| compound | space group | case | theory | remark | result |
|---|---|---|---|---|---|
| Ag₁₆In₄Ti₁₅Y₅ | Cm | - | ML-r2SCAN | without LO-TO splitting | maximum zone-center phonon frequency (no LO-TO splitting) 270 cm⁻¹ |
| Sb₄ThY₃ | Cmmm | (1 0 0) surface | an ML model of the study of adsorption in HSE06 (starting from r²SCAN's structures) | - | HSE06 ΔE_ads(F) -1.7 eV |
| Ga₆Rh | Ccce | (1 0 1) surface | ML-PBEsol | - | work function φ 4.4 eV |
| crystalline MoTa/a-HfO₂ gate stack, with 7 interfacial O atoms per nm² | - | - | ML-r2SCAN | a learned potential made the glass | rigid work of separation 2.7 J/m^2 |
| Tl solute in Al at 650 K | - | - | ML-r2SCAN | - | free energy of grain boundary segregation -0.7 eV |
| TiIr on a ZnTe(110) substrate | - | - | ML-r²SCAN with HSE06 band edges | this method failed a lab check | n-SBH 1.0 eV |
| film of K(110) on CaO(110) | - | - | ML-r²SCAN+rVV10 with HSE06 band edges | - | n-SBH 1.5 eV |
| Cd₃S₅Sr₂ | R3̄m | - | ML-r2SCAN | - | predicted energy gap 2.0 eV |
| PuS3 | P21/m | (001) surface, from the bulk band edges | ML-r²SCAN+rVV10 | - | VBM depth below vacuum 5.9 eV |
| SiLaAlON glass (17.9 at.% Si, 13.7 at.% La, 6.5 at.% Al, 53.2 at.% O and 8.7 at.% N) | - | - | ML-HSE06 | a learned potential made the glass | predicted gap with tail states 4.7 eV |
| Pt₂Se₃ | C2/m | (0 0 1) surface | ML-PBEsol | - | work function φ 5.2 eV |
| silicon hafnium gallium oxide glass (Si₀.₈₁Hf₀.₁Ga₀.₀₉O₁.₉₅₅) | - | - | ML-r²SCAN+rVV10 | a learned potential made the glass | E-modulus 68 GPa |
| Ir₃Sc/a-HfO₂ gate stack | - | - | ML-r2SCAN | a learned potential made the glass; this method failed a lab check | Φm,eff 4.1 eV |
| crystalline W₃Al/a-HfO₂ gate stack, with 2 interfacial O atoms per nm² | - | - | ML-r2SCAN | a learned potential made the glass | rigid work of separation 3.1 J/m^2 |
| CaO₂Zn | Pnma | (0 1 1) surface | an ML model of the study of adsorption in HSE06 (starting from r²SCAN's structures) | - | HSE06 ΔE_ads(S) 0.4 eV |
| BrF₂O₂Re | P2₁ | - | ML-HSE06 | - | predicted energy gap 3.3 eV |